Estimated by a model fitted to DFT

Crystal & Space group & Case & Method & Remark & Result \\
\hline
zinc-blende GaP & F-43m & Ca on Ga's site next to a vacancy of Ga & ML-HSE06 & - & binding energy (positive if they attract) (Ca_Ga(-1) + v_Ga(0) + h⁺ → Ca_Ga–v_Ga(0)) 1.33 eV \\
zinc-blende Si₀.₅Ge₀.₅ & - & nearest-neighbor v_Ge–Mnᵢ pair, an ordered alloy & ML-HSE06 & - & binding energy (positive if they attract) (between neutral defects) 2.93 eV \\
fcc iridium & - & diffusion of Ir-site In via Ir vacancies & ML-estimated r²SCAN & - & migration barrier 2.63 eV \\
c-silicon & - & nearest-neighbor Coᵢ–Siᵢ pair & ML-estimated HSE06 & shallow levels aren't counted & transition level above valence band (+1/0) 0.56 eV \\